Machine-learning estimates, not calculations

According to estimated r2SCAN, Ta migration by the vacancy mechanism in SiC in F-43m (3C, on Si's site, paired with a vacancy of Si, charge +4) has a migration barrier of 5.31 eV.